# Values estimated by a neural network for real and hypothetical materials

| formula | space group | functional | high-frequency dielectric constant ε∞ (r2SCAN) |
|---|---|---|---|
| CuIn2AsTe2 | Imm2 | ML-r²SCAN | 13.2 |